PZT 25/75 [I4mm], O-site As (AsO) / ML-r2SCAN with HSE06 band edges (remark: further charges may be stable) / charge-state transition level (0/−1) referenced to the VBM: 1.60 eV
chalcopyrite cadmium silicon phosphide, Cd-site Y (YCd) / ML-r2SCAN with HSE06 band edges (remark: further charges may be stable) / charge-state transition level (0/−1) referenced to the VBM: 2.05 eV